Estimates, from a fitted model

Columns: ML-estimated bandgap [electronvolts]; ML-estimated volume per atom [Å³ per atom]; ML-estimated heat of formation [eV per atom]
Cs2PdO2: 1.77 21.7 -1.2
KZr2AgF11: 2.70 15.50 -3.3
Gd2FeS4: 1.33 21.6 -1.8
Ag₃S₅: 1.83 21.0 -0.09
SnV2TeO8: 2.22 13.17 -2.0
VAgBaTe₄: 0.45 31.6 -0.75
NaLi₂As: 1.76 18.28 -0.71
InSiAgS₄ (space group Fdd2): 2.88 22.8 -0.68
Rb₂Li₂GeSe₄: 2.51 28.1 -1.2
Ca3As0.3P0.7N: 1.56 21.3 -1.2
LaFeAs₀.₈Bi₀.₂O: 0.25 18.18 -1.9
K3Bi2Br9: 2.63 35.9 -1.3
RbEu₂Br₄.₃Cl₀.₇: 3.23 33.4 -2.4
CuGa₀.₉₁In₀.₀₉S₂: 2.34 19.01 -0.73
Lu0.17Pr0.83VO4: 3.34 14.36 -3.1
DyP₂AuO₈: 2.94 13.27 -2.4
Pb₀.₂₅Mn₀.₇₅Cl₂: 4.25 24.4 -1.5
HgCl₀.₆Br₁.₄: 3.40 31.1 -0.64
Mo₀.₉₇Hf₀.₀₃Se₂: 1.45 20.1 -0.8
K2Sn(AsSe3)2: 1.50 28.8 -0.61
TbV₀.₉₄P₀.₀₆O₄: 3.58 13.50 -3.2
Cs₇P₄Nb: 1.47 39.5 -0.59
Rb₃SrIn₈P₃S₁₀: 2.13 27.7 -1.0
La₃MgAlS₇: 3.15 23.0 -2.1
In₁.₉₇Sn₀.₀₃O₃: 3.47 12.84 -1.9
Ti₂N₂S (space group P3̄m1): 1.58 12.20 -1.6
Ba2.95Sr0.05Ge2B6O16: 5.22 11.80 -2.8
NaIn₂CuSe₄: 1.31 26.7 -0.71
CsPbBr₁.₀₈Cl₁.₉₂: 2.70 36.2 -1.6
EuO₂: 2.31 13.14 -2.9
C₆S₂O₃F₄: 3.47 14.10 -0.77
Cd2GdErTe5: 1.06 31.5 -1.1